A fitted model's guesses for materials that may not exist.

ML-r2SCAN gives Na2Cd3P2RuO10 (C2/m) a m_h* of 5.3 m0.